Rough figures, taken from calculations and perturbed at random

{"formula": "monoclinic HfO2", "case": "nearest-neighbor pair of a fluorine atom at an interstitial site and scandium at a hafnium site", "xc": "approximate HSE06", "remark": "Sc_Hf–F_i can rearrange into a lower defect; F_i can rearrange into a lower defect", "equilibrium binding energy at the conduction band's bottom [eV]": -0.1}
{"formula": "4H-SiC", "case": "Al on Si's site next to interstitial O", "xc": "approximate HSE06", "-1/-3 level below the conduction band minimum [eV]": -0.25}